Estimated by a model fitted to DFT

With ML-predicted r2SCAN+rVV10, we obtain for the I4/mmm SnF₄(001)/Pnma GdGaO₃(001) interface a work of separation (WoS) of 1.6 J m⁻².

Calculations on P42/mnm RuO2(110) on Cmcm YSi(010) with ML-predicted r2SCAN+rVV10 yield a work of separation (WoS) of 3.3 J m⁻².

Calculations on the Fm3̄m Ir(111)/I4̄ Zr₃Te(100) interface with ML-predicted r2SCAN+rVV10 yield a work of separation (WoS) of 4.1 J m⁻².

With ML-predicted r2SCAN+rVV10, we obtain for Im-3m Ta(100) on Fm-3m Mg2Ge(110) (remark: this method failed a lab check: work of separation) a work of separation (WoS) of 2.4 J m⁻².

Calculations on the R3̄m PdCoO₂(011̄5)/Fm3̄m KCl(100) interface with ML-predicted r2SCAN+rVV10 (remark: this method failed a lab check: work of separation) yield a work of separation (WoS) of 0.6 J m⁻².

With ML-predicted r2SCAN+rVV10, we obtain for the R3̄m Ca₂PI(0001)/P4mm PbTiO₃(100) interface a work of separation (WoS) of 0.3 J m⁻².

With ML-predicted r2SCAN+rVV10, we obtain for the Pm3̄n Nb₃Ge(100)/P6₃mc CdSe(101̄0) interface (remark: this method failed a lab check: work of separation) a work of separation (WoS) of 1.8 J m⁻².

Calculations on the P6₃/mmc Tb(0001)/P6/mmm BaAg₅(112̄1) interface with ML-predicted r2SCAN+rVV10 yield a work of separation (WoS) of 2.2 J m⁻².

Calculations on P-6m2 GaSe(0001) on Pmn21 Cu2CdSiS4(010) with ML-predicted r2SCAN+rVV10 yield a work of separation (WoS) of 0.3 J m⁻².

With ML-predicted r2SCAN+rVV10, we obtain for the P4̄2₁c Pd₄S(100)/I4₁/amd SrCu₂O₂(100) interface (remark: this method failed a lab check: work of separation) a work of separation (WoS) of 2 J m⁻².

With ML-predicted r2SCAN+rVV10, we obtain for the P2₁2₁2₁ GeF₂(101)/R3̄m Ba₃Nb₂O₈(0001) interface a work of separation (WoS) of 0.8 J m⁻².

Calculations on the Pm3̄m BaMoO₃(100)/R3̄m RbHoSe₂(101̄1) interface with ML-predicted r2SCAN+rVV10 (remark: this method failed a lab check: work of separation) yield a work of separation (WoS) of 0.8 J m⁻².

With ML-predicted r2SCAN+rVV10, we obtain for the C2/m Hf₂Te(001)/Fm3̄m BaF₂(111) interface (remark: this method failed a lab check: work of separation) a work of separation (WoS) of 0.6 J m⁻².

With ML-predicted r2SCAN+rVV10, we obtain for Pm-3m BaMoO3(110) on Fm-3m GeTe(100) (remark: this method failed a lab check: work of separation) a work of separation (WoS) of 0.8 J m⁻².

Calculations on the P2₁/m HfS₃(001)/Fm3̄m RbBr(110) interface with ML-predicted r2SCAN+rVV10 yield a work of separation (WoS) of 0.3 J m⁻².

Calculations on P6/mmm AlB2(0001) on P63/mmc Hf(0001) with ML-predicted r2SCAN+rVV10 yield a work of separation (WoS) of 5.8 J m⁻².

Calculations on the Pnma IrGe(011)/Fd3̄m C(100) interface with ML-predicted r2SCAN+rVV10 (remark: this method failed a lab check: work of separation) yield a work of separation (WoS) of 3.5 J m⁻².

Calculations on the P6̄m2 MoP(101̄0)/F4̄3m TmNiSb(100) interface with ML-predicted r2SCAN+rVV10 (remark: this method failed a lab check: work of separation) yield a work of separation (WoS) of 2.5 J m⁻².

With ML-predicted r2SCAN+rVV10, we obtain for the I4₁/a CaMoO₄(112)/I222 Ag₂BaSnS₄(001) interface a work of separation (WoS) of 0.8 J m⁻².

With ML-predicted r2SCAN+rVV10, we obtain for Pm-3m HfRu(111) on P63/mcm Nb5N6(0001) a work of separation (WoS) of 3.5 J m⁻².

With ML-predicted r2SCAN+rVV10, we obtain for the I4/mmm TiH₂(112)/R3̄m PtCoO₂(011̄2) interface a work of separation (WoS) of 2.5 J m⁻².

With ML-predicted r2SCAN+rVV10, we obtain for the P6̄m2 MoP(0001)/P4/nmm BaHBr(001) interface (remark: this method failed a lab check: work of separation) a work of separation (WoS) of 0.7 J m⁻².

With ML-predicted r2SCAN+rVV10, we obtain for CuZn(110)/B-ended ZrB₂(0001) (aluminium diboride type) (remark: this method has passed no lab check, and failed one on pairs that react) an interfacial cleavage energy of 3.7 J m⁻².

With ML-predicted r2SCAN+rVV10, we obtain for the I4̄2d CuGaS₂(101)/Pn3̄m Cu₂O(110) interface a work of separation (WoS) of 1.2 J m⁻².

Calculations on Cmcm TiSi2(021) on Pm-3m TmTl(110) with ML-predicted r2SCAN+rVV10 yield a work of separation (WoS) of 2.3 J m⁻².

With ML-predicted r2SCAN+rVV10, we obtain for Pnma CoB(210) on Pm-3m LaZn(110) a work of separation (WoS) of 3.2 J m⁻².

Calculations on In(101)/Ti-ended CaTiO₃(010) (orthorhombic perovskite type) with ML-predicted r2SCAN+rVV10 (remark: this method failed a lab check: a work of adhesion's change between two substrates) yield an interfacial cleavage energy of 0.6 J m⁻².

Calculations on La(111) on Ta2C(0001) (anti-CdI2 structure) with ML-predicted r2SCAN+rVV10 (remark: this method has passed no lab check, and failed one on pairs that react) yield an interfacial cleavage energy of 3.1 J m⁻².

With ML-predicted r2SCAN+rVV10, we obtain for the Pm3̄m VIr₃(111)/P2₁ Te₂O₅(001) interface (remark: this method failed a lab check: work of separation) a work of separation (WoS) of 2 J m⁻².

With ML-predicted r2SCAN+rVV10, we obtain for C2/m AlNbO4(001) on Fm-3m NaCl(100) a work of separation (WoS) of 0.3 J m⁻².

With ML-predicted r2SCAN+rVV10, we obtain for Ibam Ti6Ge5(010) on P4/nmm WO3(001) (remark: this method failed a lab check: work of separation) a work of separation (WoS) of 1.7 J m⁻².

Calculations on the Im3̄m K(100)/Pm3̄m NbIr₃(100) interface with ML-predicted r2SCAN+rVV10 yield a work of separation (WoS) of 1.6 J m⁻².